Approximate values: calculated results with some random noise added.

Property: upper bound on the migration barrier (in all three dimensions); system: migration of the carbon interstitial in bulk 2H-tungsten diselenide (P63/mmc, q=0); approximate DFT (r2SCAN) value: about 4.09 eV.
The approximate DFT (r2SCAN) value of the upper bound on the migration barrier (in all three dimensions) for V_Si-mediated Ge_Si diffusion in 4H-silicon carbide (P63mc, q=-2, unpaired electrons: 2) is 4.2 eV.
Our approximate DFT (r2SCAN) estimate of the upper bound on the migration barrier (within the (2 0 -1) plane) for migration of the phosphorus interstitial in θ-alumina (C2/m, q=-1) (remark: The lowest form's or the saddle's largest moves, in the smaller cell and then in HSE06, add up to over 0.8 Å, so HSE06's value is less sure) is about 3.19 eV.
Approximate DFT (r2SCAN) puts the upper bound on the migration barrier (within the (1 0 0) plane) for V_Zr-mediated Sc_Zr diffusion in monoclinic zirconia (P21/c, q=-5) (remark: The guest and the vacancy have formal charges of one sign, so they may repel, and be kept together only by the definition) at about 3.03 eV.
Approximate DFT (r2SCAN) | migration of the argon interstitial in monoclinic hafnium oxide (P21/c, q=0) | upper bound on the migration barrier (in all three dimensions) | about 2.48 eV
We consider V_Zr-mediated Ge_Zr diffusion in monoclinic zirconia (P21/c, q=-4), for which the approximate DFT (r2SCAN) upper bound on the migration barrier (in all three dimensions) is 3.22 eV.
For V_O-mediated C_O diffusion in θ-alumina (C2/m, q=-2) (remark: At the highest saddle the closed shell isn't the lowest electronic state), the approximate DFT (r2SCAN) upper bound on the migration barrier (in all three dimensions) is 5.05 eV.
Here the upper bound on the migration barrier (in all three dimensions) for migration of the iron interstitial in bulk 2H-tungsten diselenide (P63/mmc, q=0, unpaired electrons: 2) is given by approximate DFT (r2SCAN) as about 1.70 eV.
Within approximate DFT (r2SCAN), the upper bound on the migration barrier (in all three dimensions) for migration of the hafnium interstitial in zircon-type ZrSiO4 (I41/amd, q=+2) (remark: In r2SCAN a form with the displaced host atom further from the guest, or the host further rearranged, lies up to 0.1 eV below the lowest compact form) comes to about 2.15 eV.
